# Predictions of a model fitted to DFT for possibly hypothetical materials

When the (11-1) surface of C10H13ClN2O4 [P21] is calculated with ML-r²SCAN, the VBM depth below vacuum is 5.93 eV.
We ran ML-r²SCAN+U on the (100) surface of KFeCl2F [P4/mmm] and found that its VBM depth below vacuum is 5.07 eV.
We ran ML-r²SCAN+rVV10 on the (1 1 0) surface of Li2SnSe3 [Cmc21, No. 36] and found that its VBM depth below vacuum is 6.13 eV.
We ran ML-r²SCAN on the (1 0 -2) surface of Y2OF4 [P21/c, No. 14] and found that its VBM depth below vacuum is 7.17 eV.
We ran ML-r²SCAN+U+rVV10 on the (1 0 1) surface of PaCu3O6 [C2/m, No. 12] and found that its VBM depth below vacuum is 6.14 eV.
When the (0001) surface of CaSiWO6 [P312, No. 149] is calculated with ML-r²SCAN, the VBM depth below vacuum is 5.19 eV.
We ran ML-r²SCAN on the (1 0 -2) surface of monoclinic strontium chromate and found that its VBM depth below vacuum is 7.49 eV.
When the (0 0 1) surface of BaBiMnFeO5 [P4/nmm, No. 129] is calculated with ML-r²SCAN+U, the VBM depth below vacuum is 3.31 eV.